Machine-learning estimates, not calculations

monoclinic HfO2 [P21/c], nearest-neighbor pair of a Ni_i interstitial and a Cu interstitial / estimated HSE06 / binding energy (positive if they attract) (Cu_i(-1) + Ni_i(-1) → Cu_i–Ni_i(-2)) 0.54 eV